Surrogate-model predictions for possibly hypothetical materials

ML-r2SCAN meta-GGA run on Ba₅CaSi₂Ag₃ (I4/mmm, tetragonal) finished: rigidity modulus = 14.4 GPa